Co1 Pt2 Rh9 [No. 123] by ML-DFT (r2SCAN) → plasma energy ħω_p 5.87 eV
Al1 Pd4 Si1 [No. 62] by ML-DFT (r2SCAN) → plasma energy ħω_p 4.42 eV
Ba1 Cd1 Sb2 Zn1 [No. 99] by ML-r2SCAN+rVV10 → plasma energy ħω_p 1.37 eV
Cu1 Fe8 [No. 139] by ML-DFT (r2SCAN) → plasma energy ħω_p 5.78 eV
Ac4 C1 I1 Ir1 Se1 [No. 6] by ML-r2SCAN, from the Fermi surface → mean plasma frequency 1.55 eV
Ge3 N2 Th4 [No. 12] by ML-r2SCAN+rVV10 → plasma energy ħω_p 1.92 eV
ScPd6Si4 [Amm2] by ML-DFT (r2SCAN) → plasma energy ħω_p 3.11 eV
Mn6V6Rh5Au2 [P3] by ML-DFT (r2SCAN) → plasma energy ħω_p 2.27 eV
Nb1 Ni1 Pt1 Ru1 [No. 221] by ML-DFT (r2SCAN) → plasma energy ħω_p 4.25 eV
Ga3 Pt12 W1 [No. 123] by ML-DFT (r2SCAN) → plasma energy ħω_p 2.63 eV
AgSn2SbTe4 [P2/m] by ML-r2SCAN+rVV10 → plasma energy ħω_p 2.64 eV
Fe3Cu4Ge4 [Immm] by ML-DFT (r2SCAN) → plasma energy ħω_p 3.06 eV
Bi3 Fe4 Pt6 Sb2 [No. 21] by ML-DFT (r2SCAN) → plasma energy ħω_p 3.36 eV
Mn1 N4 Sc1 Zr2 [No. 160] by ML-DFT (r2SCAN) → plasma energy ħω_p 2.90 eV
FeNi6Ag [P4/mmm] by ML-DFT (r2SCAN) → plasma energy ħω_p 6.02 eV
Fe4 Nb1 Si1 [No. 216] by ML-DFT (r2SCAN) → plasma energy ħω_p 2.57 eV